Approximate values: calculated results with some random noise added.

Approximate r2SCAN+rVV10 with HSE06 band edges electron injection barrier for the 1L HfSe₂/V(110) interface (remark: this method failed a lab check: a barrier's change between two contacts, against spectra): about -0.55 eV.
[approximate DFT (r2SCAN)] The 3D migration barrier for Bᵢ diffusion in GaSb (charge state +1) is about 0.19 eV.
Checked the approximate DFT (r2SCAN) upper limit of the migration energy for three-dimensional diffusion for the C–vacancy pair moving on the O sublattice in α-quartz SiO₂ (charge state -2) (remark: The r2SCAN search in the smaller supercell gave a path whose top lies 0.4 eV above this path's highest saddle in that same cell; In r2SCAN a form with the empty site further from the guest, or the host further rearranged, lies up to 0.8 eV below the lowest compact form; The r2SCAN search in 72 sites also met a path whose top is at only about 4.2 eV; The lowest form's or the saddle's largest moves, in the smaller cell and then in HSE06, add up to over 0.8 Å, so HSE06's value is less sure) and got 4.8 eV.
Next is Ga incorporated on Ge or Si sites at the boundary between the Si₀.₇₅Ge₀.₂₅ layer and the underlying Si(110) (1.19·10¹⁴ at./cm²) (remark: the alloy is an ordered stand-in), where approximate hybrid DFT (HSE06) puts the segregation energy from bulk Si₀.₇₅Ge₀.₂₅ at -0.02 eV.
Note on the 1L PdSe₂/Cu(110) interface (remark: the sheet didn't stay whole): W_ad (unrelaxed) with approximate r2SCAN+rVV10 is about 0.86 J m⁻².
Our approximate r2SCAN+rVV10 with HSE06 band edges estimate of the E_c(CdTe) - E_c(Na₂Se) for F-43m CdTe(110) on Fm-3m Na2Se(110) is -0.79 eV.
Applied to Pt(001) on ReB2(10−10) (rhenium diboride structure), approximate r2SCAN+rVV10 gives the interfacial work of separation as 5.59 J m⁻².
Approximate r2SCAN+rVV10 with HSE06 band edges predicts the E_c(GaSb) - E_c(GeSe) for F-43m GaSb(110) on Pnma GeSe(001) to be about -1.1 eV.
What does approximate hybrid DFT (HSE06) give for the segregation energy from bulk GaAs of Cd replacing Ga or In at the interface of In₀.₂₅Ga₀.₇₅As grown on GaAs(001) (1.56·10¹⁴ at./cm²)? -0.2 eV.
The value we adopt for the approximate DFT (r2SCAN) diffusional activation energy of the Mn–vacancy pair moving on the Mo sublattice in Mo is 4.58 eV.
Within approximate PBE0, the complex binding energy (La_Hf⁻ + Mg_Hf²⁻ ⇌ (La_Hf–Mg_Hf)³⁻, isolated defects minus complex) for La on Hf's site next to Mg on Hf's site in monoclinic HfO2 (P21/c) comes to -0.35 eV.
Approximate r2SCAN (VASP, relaxed) | wide sample 1 of the Si₀.₅Ge₀.₅/amorphous Ti₀.₅₀(Si,Ge)0.50 junction with Ge replaced by S at site 8 of atomic plane 2 (neighbour shell of 1 Ti, 1 Ge and 2 Si) | impurity segregation energy from the bulk | about -2.02 eV
Based on approximate hybrid DFT (HSE06), the metastable charge-state transition level (+/2+) under the CBM for the N_O–Hᵢ pair in C-type Sc₂O₃ is estimated at 4.4 eV.
The predicted charge-state transition level (0/+) under the CBM for B on Ga's site next to In on Ga's site in wurtzite GaN (P63mc), using approximate hybrid DFT (HSE06), is about 3.35 eV.
Checked the approximate hybrid DFT (HSE06) complex binding energy (Fermi energy at mid-gap, isolated defects minus complex) for N on C's site next to N on C's site in 3C-SiC (F-43m) and got about -0.59 eV.
We report the approximate DFT (r2SCAN) highest saddle-point energy for solute jumps for the S–vacancy pair moving on the As sublattice in GaAs (charge state +2) (remark: The guest and the vacancy have formal charges of one sign, so they may repel, and be kept together only by the definition) as about 2.0 eV.
In approximate HSE06+SOC, the E_c(In₀.₇₅Al₀.₂₅As) - E_c(In₀.₈₇₅Ga₀.₁₂₅As) associated with In0.875Ga0.125As/In0.75Al0.25As on InP(001) is 0.4 eV.
Approximate hybrid DFT (HSE06) metastable charge-state transition level (0/+) referenced to the VBM for N on As's site next to O on As's site in zinc-blende GaAs (F-43m): about 1.41 eV.
